Estimated by a model fitted to DFT

R-3m RbLaO2(0001) on Pnma SrH2(001); ML-predicted r2SCAN+rVV10; work of separation: 0.29 J/m²
P42/mnm MoO2(001) on Pm-3n W(100); ML-predicted r2SCAN+rVV10; work of separation: 4.51 J/m²
Pm-3m YMg(111) on Fm-3m BaS(100); ML-predicted r2SCAN+rVV10 (remark: this method failed a lab check: work of separation); work of separation: 1.07 J/m²
Fm-3m Co2MnGa(100) on P63/mmc Co(10-10); ML-predicted r2SCAN+rVV10; work of separation: 4.82 J/m²
P63/mmc Mo2GaC(0001) on Amm2 BaTiO3(100); ML-predicted r2SCAN+rVV10 (remark: this method failed a lab check: work of separation); work of separation: 2.69 J/m²
Pnma PdSi(101) on Pnma CsPbBr3(010); ML-predicted r2SCAN+rVV10 (remark: this method failed a lab check: work of separation); work of separation: 0.69 J/m²
I-42d AgAlS2(101) on I-42d CdGeAs2(100); ML-predicted r2SCAN+rVV10; work of separation: 0.81 J/m²
Fm-3m Ag(100) on P63/m Nb3Se4(10-10); ML-predicted r2SCAN+rVV10; work of separation: 1.28 J/m²
P63/mmc Sr(10-11) on Fm-3m Al(110); ML-predicted r2SCAN+rVV10; work of separation: 1.68 J/m²
Pnma YScO3(100) on P-4m2 Ga2AsP(100) [zincblende (110)]; ML-predicted r2SCAN+rVV10; work of separation: 1.42 J/m²
I41md TaAs(001) on I-42m V3S(110); ML-predicted r2SCAN+rVV10; work of separation: 4.16 J/m²
Cmcm Fe3Al2Si4(010) on I41md NbAs(001); ML-predicted r2SCAN+rVV10; work of separation: 4.52 J/m²